Estimated by a model fitted to DFT

We ran ML-HSE06 on the Al-on-Hf substitution and K at an interstitial site side by side in polar orthorhombic HfO2 and found that its defect-pair binding energy for Al_Hf(-1) + K_i(-1) → Al_Hf–K_i(-2) is 0.46 eV.